Surrogate-model predictions

[ML-r²SCAN+rVV10] P-62m TaN(10-10) on Fm-3m Co2MnAl(110): ideal work of separation (W_sep) = 3.82 J m-2
[ML-r²SCAN+rVV10] Ti3B4 (001) with a Ta3B2 (100) overlayer: ideal work of separation (W_sep) = 4.46 J m-2
[ML-r²SCAN+rVV10] P42/mnm IrO2(100) on R-3m RbLaSe2(10-14) (remark: this method failed a lab check: work of separation): ideal work of separation (W_sep) = 1.43 J m-2
[ML-r²SCAN+rVV10] I4/mmm In(110) on P-6m2 WN(0001): ideal work of separation (W_sep) = 3.09 J m-2
[ML-r²SCAN+rVV10] BaMg2Bi2 (0001) with a ScSb (100) overlayer (remark: this method failed a lab check: work of separation): ideal work of separation (W_sep) = 0.85 J m-2
[ML-r²SCAN+rVV10] CdSnAs2 (100) with a LaOBr (001) overlayer: ideal work of separation (W_sep) = 0.34 J m-2
[ML-r²SCAN+rVV10] CaSb2O6 (10-12) with a CaGeN2 (110) overlayer: ideal work of separation (W_sep) = 1.67 J m-2